the (111) Sc₇Pd surface in Fm3̄m was studied in ML-r2SCAN meta-GGA, where its surface energy equals 1.1 J/m2.
Within ML-r2SCAN+rVV10, the (111̄) BiK₂F₈ surface in C2/m is found to have a surface energy of 0.2 J/m2.
YMn₅Cu₉P₃₈Pt₂₄ in Cmcm was studied in ML-r2SCAN meta-GGA, where its formation energy equals -0.5 eV/atom.
Within ML-MS2, Co₂₁W₂B₆ in R3m is found to have an estimated band gap of 0.0 eV.